## glassy Ge–As–Sb–Se (44 at.% Ge, 6 at.% As, 30 at.% Sb and 20 at.% Se)
ML-HSE06 hybrid DFT results
remark: a learned potential made the glass
estimated E_g (without band tails): 1.35 eV

## Mg14ZnVO16 in P4/mmm
ML-r²SCAN+U results
remark: without LO-TO splitting
maximum zone-center phonon frequency (no LO-TO splitting): 634 cm-1